Task: estimate the ML-r2SCAN with HSE06 band edges result for the IrTe2/Si(001) interface, with interfacial O (remark: this method failed a lab check).
Answer: p-SBH 0.52 eV

Task: estimate the ML-r2SCAN with HSE06 band edges result for the WIr3/diamond(111) interface (remark: this method failed a lab check).
Answer: p-SBH 1.02 eV